{"compound": "Y2Al4Fe13Au", "space_group": "P3m1", "method": "ML-DFT (r2SCAN)", "estimated band-gap energy [eV]": 0.00}
{"compound": "interface of SrTiO3 with PbGe0.5Ti0.5O3 grown on SrTiO3(001)", "method": "an ML model of a dielectric-dependent hybrid+SOC", "remark": "this method failed a lab check", "ΔE_c (second layer relative to the first layer) [eV]": 0.51}
{"compound": "Hf3SnO8", "space_group": "P2", "system": "v_O migration, ion charge: -2, path: the easiest", "method": "ML-r2SCAN on a learned potential's paths", "diffusion energy barrier [eV]": 1.12}
{"compound": "Ba2As2O7", "space_group": "P-1", "system": "(100) surface", "method": "ML-DFT (r2SCAN)", "IP [eV]": 6.52}
{"compound": "TmAgTe2", "space_group": "P3m1", "method": "ML-HSE06+D3", "remark": "4f levels left out", "estimated band-gap energy [eV]": 1.73}
{"compound": "Hg3SeS2", "space_group": "C2", "method": "ML-r2SCAN+rVV10", "bulk modulus B [GPa]": 25.1}
{"compound": "Hf2N2S", "space_group": "Immm", "system": "chlorine dopant on a sulfur site (Cl_S)", "method": "ML-r2SCAN with HSE06 band edges", "remark": "further charges may be stable", "(+1/0) donor level above the valence band [eV]": 2.79}
{"compound": "amorphous Ca2Lu2O5 on top of GaN", "method": "ML-r2SCAN with hybrid band edges", "remark": "a learned potential made the glass; this method failed a lab check", "electron barrier height [eV]": 1.25}
{"compound": "K3GaAs2", "space_group": "C2/c", "system": "(110) surface, from the bulk band edges", "method": "ML-hybrid DFT (HSE06)", "IP [eV]": 2.70}
{"compound": "MgHfO3", "space_group": "R-3", "system": "(10-11) surface", "method": "ML-r2SCAN+rVV10", "IP [eV]": 6.90}
{"compound": "a-Al–Si–Ta–O–N (19.2 at.% Al, 10.9 at.% Si, 7.5 at.% Ta, 48 at.% O and 14.3 at.% N)", "method": "ML-DFT (r2SCAN)", "remark": "a learned potential made the glass", "estimated electronic gap counting tail states [eV]": 2.92}
{"compound": "Na3Fe4CrO9(130) surface", "space_group": "C2/c", "method": "ML-DFT (r2SCAN)", "surface energy per unit area [J/m^2]": 0.92}